Machine-learning estimates, not calculations

Crystal & Functional & Remark & Interfacial work of separation [J m-2] \\
\hline
Al(100)/NaScO$_2$(10-14) & surrogate r²SCAN+rVV10 & this method failed a lab check: work of separation & 0.68 \\
Ni$_3$P(110)/Bi$_4$Se$_3$(0001) & surrogate r²SCAN+rVV10 & - & 1 \\
Lu(0001)/InP(100) & surrogate r²SCAN+rVV10 & this method failed a lab check: work of separation & 3.07 \\
PrMg$_2$(100)/PdGe(101) & surrogate r²SCAN+rVV10 & - & 2.62 \\
Ba$_2$CaWO$_6$(101)/CuInSe$_2$(103) & surrogate r²SCAN+rVV10 & - & 1.15 \\
Cr(100)/MoP(10-10) & surrogate r²SCAN+rVV10 & - & 3.68 \\
Cmcm Nb2B3(010) on Cmcm NbB(010) & surrogate r²SCAN+rVV10 & - & 7.11 \\
LaMg$_3$(100)/TiIr$_3$(100) & surrogate r²SCAN+rVV10 & - & 3.83 \\
Pm-3m CsPbCl3(100) on Fm-3m RbF(100) & surrogate r²SCAN+rVV10 & - & 0.4 \\
Pm-3n Mo3Ga(110) on Fm-3m LaH2(110) & surrogate r²SCAN+rVV10 & - & 2.56 \\
YZn(100)/Co$_2$FeAl(100) & surrogate r²SCAN+rVV10 & - & 3.61 \\
RuO$_2$(100)/CoSi$_2$(110) & surrogate r²SCAN+rVV10 & - & 3.45 \\